Machine-learning estimates, not calculations

We ran ML-predicted r2SCAN+rVV10 on Pm-3m TiTc(110) on Cmcm BaZnOS(110) (remark: this method failed a lab check: work of separation) and found that its work of separation W_sep is 2.55 J/m^2. When GdScO₃(100) [Pnma] deposited on SiC(110) [F-43m] is calculated with ML-predicted r2SCAN+rVV10, the work of separation W_sep is 2.74 J/m^2. We ran ML-predicted r2SCAN+rVV10 on ThRh₃(110) [Pm-3m] deposited on Mg(10-11) [P6₃/mmc] and found that its work of separation W_sep is 3.58 J/m^2. When YbSi₂(11-21) [P6/mmm] deposited on Ti₂Se(100) [Pnnm] is calculated with ML-predicted r2SCAN+rVV10, the work of separation W_sep is 2.95 J/m^2. We ran ML-predicted r2SCAN+rVV10 on P4/mbm Hf3Si2(111) on I4/mmm Gd2BiO2(001) and found that its work of separation W_sep is 2.65 J/m^2. We ran ML-predicted r2SCAN+rVV10 on R3m BaTiO3(11-20) on Fm-3m CdO(100) and found that its work of separation W_sep is 0.91 J/m^2. When I-42d CuBS2(101) on Fm-3m Rb2TeCl6(100) is calculated with ML-predicted r2SCAN+rVV10, the work of separation W_sep is 0.32 J/m^2. We ran ML-predicted r2SCAN+rVV10 on Fe₃Al(100) [Fm-3m] deposited on MoSe₂(0001) [P6₃/mmc] (remark: this method failed a lab check: work of separation) and found that its work of separation W_sep is 1.22 J/m^2. We ran ML-predicted r2SCAN+rVV10 on ScGe(010) [Cmcm] deposited on SiO₂(100) [P4₁2₁2] (remark: this method failed a lab check: work of separation) and found that its work of separation W_sep is 2.36 J/m^2. We ran ML-predicted r2SCAN+rVV10 on Cu₂ZnGeTe₄(001) [I-4] deposited on SrTiN₂(001) [P4/nmm] and found that its work of separation W_sep is 1.11 J/m^2. When BaMoO₃(100) [Pm-3m] deposited on PbZrO₃(100) [Pbam] is calculated with ML-predicted r2SCAN+rVV10 (remark: this method failed a lab check: work of separation), the work of separation W_sep is 1.39 J/m^2. When P63/mmc Ti2InN(10-10) on P63/mmc Nb2GaC(10-10) is calculated with ML-predicted r2SCAN+rVV10, the work of separation W_sep is 4.14 J/m^2. We ran ML-predicted r2SCAN+rVV10 on PtGe₂(101) [Pnnm] deposited on TiC(100) [Fm-3m] and found that its work of separation W_sep is 1.78 J/m^2. When ScPt(111) [Pm-3m] deposited on BeTe(110) [F-43m] is calculated with ML-predicted r2SCAN+rVV10 (remark: this method failed a lab check: work of separation), the work of separation W_sep is 1.32 J/m^2. When the interface between Zn(0001) and γ-LiAlO2-structured LiAlO₂(100) is calculated with ML-predicted r2SCAN+rVV10 (remark: this method failed a lab check: a work of adhesion's change between two substrates), the work of separation W_sep is 0.42 J/m^2. When TlBiTe₂(0001) [R-3m] deposited on GaSe(0001) [P-6m2] is calculated with ML-predicted r2SCAN+rVV10, the work of separation W_sep is 0.2 J/m^2.